Machine-learning estimates, not calculations

According to surrogate r²SCAN+rVV10, magnesium(0001) (P6$_3$/mmc) on gallium phosphate (0001) (P3$_1$21) (remark: this method failed a lab check: work of separation) has a work of separation W$_{sep}$ of 2.22 J m⁻². According to surrogate r²SCAN+rVV10, zirconium(10-10) (P6$_3$/mmc) on divanadium carbide (010) (Pbcn) has a work of separation W$_{sep}$ of 4.72 J m⁻². At the surrogate r²SCAN+rVV10 level, hafnium(10-11) (P6$_3$/mmc) on vanadium monoboride (010) (Cmcm) shows a work of separation W$_{sep}$ of 5.3 J m⁻². According to surrogate r²SCAN+rVV10, indium monosulfide (010) (Pnnm) on aluminum phosphide (111)A (F-43m) has a work of separation W$_{sep}$ of 1.51 J m⁻².